Output of a DFT surrogate for known or invented materials:

We ran ML-DFT-HSE06 on a Te-on-Sb substitution in ScNiSb (space group F-43m, no. 216) (remark: further charges may be stable) and found that its acceptor ionization energy (0/-1) is 0.6 eV.